# Learned estimates of DFT results for real and hypothetical materials

Formula; Space group; System; Functional; Remark; Result
AgZnGaTe3; I-42d, no. 122; -; ML-r2SCAN meta-GGA; -; compression modulus 47.7 GPa
junction between PbSnO3 and LaScO3 (substrate: La0.5Bi0.5In0.5Y0.5O3(001)); -; -; an ML model of a dielectric-dependent hybrid + spin-orbit coupling; this method failed a lab check; ΔE_v (PbSnO3 relative to LaScO3) 0.47 eV
TiSnTe2Se4O16; Pm, no. 6; -; ML-r2SCAN+rVV10; -; effective hole mass 3.2 mₑ
Sc3Ni24Ge5; Pm-3m; (100) surface; ML-r2SCAN meta-GGA; -; surface energy γ 2.11 J/m2
Mg2ZnS3; Fdd2, no. 43; -; ML-HSE06 hybrid DFT; -; predicted E_gap 4.09 eV
Si0.96875Sn0.03125/In0.375Al0.25Ga0.375As0.5625P0.4375 on Ge(110); -; -; ML-HSE06 + spin-orbit coupling; this method failed a lab check; ΔE_v (Si0.96875Sn0.03125 relative to In0.375Al0.25Ga0.375As0.5625P0.4375) 0.20 eV
Tl3Al5As8; P-4, no. 81; -; ML-r2SCAN+rVV10; -; formation energy from the elements -0.34 eV/atom
Sr3ScSb3; Cmce, no. 64; (100) slab, from the bulk band edges; ML-r2SCAN+rVV10; -; valence band maximum below the vacuum level 4.25 eV
TaMn3; Pm-3m, no. 221; (111) slab; ML-r2SCAN meta-GGA; -; r2SCAN-calculated adsorption energy E_ads for NH3 -1.12 eV
Sr2MgIr3Sn4; Pm, no. 6; -; ML-r2SCAN meta-GGA; -; compression modulus 89 GPa
NaBi3H2Pd3; I4/mmm; neutral Pd vacancy, Pd-rich; ML-r2SCAN meta-GGA; -; formation enthalpy 0.62 eV
rock-salt LiF(100) on a rock-salt MgO(100) substrate; -; -; ML-r2SCAN+rVV10; this method failed a lab check; ideal work of separation (W_sep) 0.70 J/m2
Ru(10-10)/1L-PtSe2 junction; -; -; ML-r2SCAN+rVV10; -; work of adhesion W_adh for rigid separation 2.58 J/m2
Y8Si12Ag3Rh; Cm, no. 8; -; ML-r2SCAN meta-GGA; without LO-TO splitting; highest Γ-point phonon frequency 412 cm-1
MnZr2N3; Cm, no. 8; neutral nitrogen vacancy (V_N), N-rich conditions; ML-r2SCAN meta-GGA; -; formation enthalpy 2.07 eV
MgVTa; P4/nmm, no. 129; -; ML-r2SCAN meta-GGA; -; predicted E_gap 0.00 eV
CsMnV2Cl7; Imma; -; ML-r2SCAN+U+rVV10; -; formation energy from the elements -1.79 eV/atom
Mg5CaO6; C2/m, no. 12; (010) slab; ML-r2SCAN meta-GGA; -; valence band maximum below the vacuum level 4.58 eV
YNi9Zr2; P4/mbm; -; ML-r2SCAN meta-GGA; -; predicted E_gap 0.00 eV
RuB2 on 3C-SiC(001); -; -; ML-r2SCAN with HSE06 band edges; this method failed a lab check; Schottky barrier to the conduction band 0.55 eV
Ag3AsS3; C2/c, no. 15; vacancy-mediated sulfur self-diffusion, ion charge: -2, path: the easiest; ML-HSE06 on a learned potential's paths; -; E_mig 0.75 eV
SrBiF7; P21/m, no. 11; -; ML-r2SCAN meta-GGA; without LO-TO splitting; highest Γ-point phonon frequency 561 cm-1
TlSr2TaO6; R-3, no. 148; neutral oxygen vacancy (V_O), O-rich conditions; ML-HSE06 hybrid DFT; -; formation enthalpy 2.85 eV
junction between AlGaAs (Al content 93.75%) and In0.125Al0.25Ga0.625As (substrate: GaAs(001)); -; -; ML-HSE06 + spin-orbit coupling; this method failed a lab check; ΔE_c (In0.125Al0.25Ga0.625As relative to Al0.9375Ga0.0625As) -0.04 eV
Sr2ZrSe4; P21/m, no. 11; -; ML-r2SCAN+rVV10; without LO-TO splitting; highest Γ-point phonon frequency 294 cm-1
amorphous Zr32Zn27Mg27Al14 oxynitride with 42% N; -; -; ML-r2SCAN meta-GGA; a learned potential made the glass; ε(0) 17.4
LaAg4Al8; I4/mmm; La and Ag on each other's sites, charge: 0; ML-r2SCAN meta-GGA; -; formation energy of a pair of neighbouring anti-site defects 2.62 eV
Ho2B; P-3m1, no. 164; -; ML-r2SCAN meta-GGA; -; formation energy from the elements -0.22 eV/atom
Ni(111)/1L-MoS2 junction; -; -; ML-r2SCAN+rVV10; -; work of adhesion W_adh for rigid separation 1.46 J/m2
GdYInAlO6; I41/a, no. 88; -; ML-HSE06 hybrid DFT; -; static dielectric constant κ 19.5
Ta6O; C2/c, no. 15; (111) slab; ML-r2SCAN meta-GGA; -; E_ads(H) from r2SCAN -1.21 eV
KTlTiF6; P312; (11-22) surface, from the bulk band edges; ML-r2SCAN meta-GGA; -; valence band maximum below the vacuum level 7.43 eV